Estimates from a network trained on simulations for possibly hypothetical materials (not calculations).

Within ML-r2SCAN+rVV10, bilayer BiSbTe3 (remark: this method failed a lab check) is found to have a work of separation of 0.308 J/m².
bilayer CrSBr was studied in ML-r2SCAN+rVV10 (remark: this method failed a lab check), where its work of separation equals 0.239 J/m².